Approximate values from a learned model for known or invented materials

Calculations on Ba₂La₃Al₁₀Ga₅Pt₅ (space group P4/m, tetragonal) with ML-r2SCAN yield a bulk resistivity × electron mean free path of 31.1 ×10⁻¹⁶ Ω m². With ML-r2SCAN, we obtain for Cs₄CSb (space group C2/c, monoclinic) a bulk resistivity × electron mean free path of 120 ×10⁻¹⁶ Ω m². Calculations on Y₃Mg₃ZnAl₂ (space group P-62m, hexagonal) with ML-r2SCAN yield a bulk resistivity × electron mean free path of 25.7 ×10⁻¹⁶ Ω m². With ML-r2SCAN, we obtain for Mg₃Ge₅ (space group Cmmm, orthorhombic) a bulk resistivity × electron mean free path of 11.3 ×10⁻¹⁶ Ω m². With ML-r2SCAN, we obtain for Y₂Th₃Sn₂Sb₂ (space group R3m, rhombohedral) a bulk resistivity × electron mean free path of 32.7 ×10⁻¹⁶ Ω m². With ML-r2SCAN, we obtain for Hf₅P₃ (space group Pnma, orthorhombic) a bulk resistivity × electron mean free path of 28.8 ×10⁻¹⁶ Ω m². With ML-r2SCAN, we obtain for CuAu₅Sb (space group P3m1, trigonal) a bulk resistivity × electron mean free path of 13.6 ×10⁻¹⁶ Ω m². With ML-r2SCAN, we obtain for Mg₂ZrZn₅Ag₃₂Au₂ (space group Amm2, orthorhombic) a bulk resistivity × electron mean free path of 16.6 ×10⁻¹⁶ Ω m². Calculations on Au₂Co₃ (space group Cmcm, orthorhombic) with ML-r2SCAN yield a bulk resistivity × electron mean free path of 11.5 ×10⁻¹⁶ Ω m². With ML-r2SCAN, we obtain for Cr₂RhPt (space group Pmm2, orthorhombic) a bulk resistivity × electron mean free path of 12.4 ×10⁻¹⁶ Ω m². With ML-r2SCAN, we obtain for TiZr3W2 (space group P-3m1) a bulk resistivity × electron mean free path of 12.2 ×10⁻¹⁶ Ω m². With ML-r2SCAN+rVV10, we obtain for Sc2GeP (space group Cmcm) a bulk resistivity × electron mean free path of 26.4 ×10⁻¹⁶ Ω m². Calculations on Sn₄PdPt₂Ag (space group R-3m, rhombohedral) with ML-r2SCAN yield a bulk resistivity × electron mean free path of 11.3 ×10⁻¹⁶ Ω m². Calculations on Zr₆HfAs₂ (space group P-62m, hexagonal) with ML-r2SCAN yield a bulk resistivity × electron mean free path of 37.5 ×10⁻¹⁶ Ω m². With ML-r2SCAN, we obtain for Ca₆Ge₂Mo₉Pt₉ (space group Pnma, orthorhombic) a bulk resistivity × electron mean free path of 32.9 ×10⁻¹⁶ Ω m². Calculations on CrIr₂W₂SO₁₄ (space group I4/mmm, tetragonal) with ML-r2SCAN yield a bulk resistivity × electron mean free path of 42.0 ×10⁻¹⁶ Ω m². With ML-r2SCAN, we obtain for ScCoSn2 (space group P4/nmm) a bulk resistivity × electron mean free path of 17.8 ×10⁻¹⁶ Ω m². With ML-r2SCAN, we obtain for W₇Ni₆ (space group R-3m, rhombohedral) a bulk resistivity × electron mean free path of 15.2 ×10⁻¹⁶ Ω m². With ML-r2SCAN, we obtain for La₂Fe₅B₄ (space group Fmmm, orthorhombic) a bulk resistivity × electron mean free path of 29.7 ×10⁻¹⁶ Ω m². Calculations on Sc₂Mg₆N (space group R-3m, rhombohedral) with ML-r2SCAN yield a bulk resistivity × electron mean free path of 16.8 ×10⁻¹⁶ Ω m². With ML-r2SCAN, we obtain for Rh₂PdPt₃ (space group P4/mmm, tetragonal) a bulk resistivity × electron mean free path of 5.58 ×10⁻¹⁶ Ω m². With ML-r2SCAN+rVV10, we obtain for NbSn₂Bi (space group P4/nmm, tetragonal) a bulk resistivity × electron mean free path of 30.5 ×10⁻¹⁶ Ω m². With ML-r2SCAN, we obtain for Ba₂Pd₅Mg₂In (space group P4/mbm, tetragonal) a bulk resistivity × electron mean free path of 24.6 ×10⁻¹⁶ Ω m². With ML-r2SCAN, we obtain for MoGaSi (space group Cmcm, orthorhombic) a bulk resistivity × electron mean free path of 16.7 ×10⁻¹⁶ Ω m².